Machine-learning estimates, not calculations

Q: What does ML-r²SCAN+rVV10 give for a film of hexagonal SrAgP (10-10) on tetragonal Sr2ZnN2 (001)?
A: The W_sep is 0.75 J m⁻².

Q: What does ML-r²SCAN+rVV10 give for the Zr (0001)/TaN-terminated ε-Fe2N-structured Ta2N (−12−11) interface (remark: this method has passed no lab check, and failed one on pairs that react)?
A: The W_sep is 4.41 J m⁻².

Task: estimate the ML-r²SCAN+rVV10 result for In(101) on TaB(111) (CrB structure) (remark: this method has passed no lab check, and failed one on pairs that react).
Answer: W_sep 2.37 J m⁻²

Task: estimate the ML-r²SCAN+rVV10 result for Im-3m Ta(110) on F-43m InSb(111)B (remark: this method failed a lab check: work of separation).
Answer: W_sep 2.72 J m⁻²

Task: estimate the ML-r²SCAN+rVV10 result for a film of cubic ScAl3 (110) on half-Heusler NbFeSb (110) (remark: this method failed a lab check: work of separation).
Answer: W_sep 3.34 J m⁻²

Task: estimate the ML-r²SCAN+rVV10 result for a film of rhombohedral Ti2O3 (01-12) on rhombohedral NdAlO3 (01-12) (remark: this method failed a lab check: work of separation).
Answer: W_sep 2.09 J m⁻²

Task: estimate the ML-r²SCAN+rVV10 result for a film of cubic Ti2C (110) on bcc V (110).
Answer: W_sep 4.76 J m⁻²

Q: What does ML-r²SCAN+rVV10 give for the Ag (001)/α-MoB-structured WB (112) interface (remark: this method has passed no lab check, and failed one on pairs that react)?
A: The W_sep is 2.3 J m⁻².

Task: estimate the ML-r²SCAN+rVV10 result for a film of hexagonal NbSe2 (0001) on orthorhombic InVO4 (010) (remark: this method failed a lab check: work of separation).
Answer: W_sep 0.32 J m⁻²

Q: What does ML-r²SCAN+rVV10 give for a film of cubic TiN (100) on orthorhombic AlO2H (100) (remark: this method failed a lab check: work of separation)?
A: The W_sep is 0.47 J m⁻².

Q: What does ML-r²SCAN+rVV10 give for a film of cubic TiRu (100) on cubic SrS (100) (remark: this method failed a lab check: work of separation)?
A: The W_sep is 1.56 J m⁻².

Q: What does ML-r²SCAN+rVV10 give for a film of cubic Sc3InN (100) on hexagonal CuAlO2 (10-10) (remark: this method failed a lab check: work of separation)?
A: The W_sep is 1.6 J m⁻².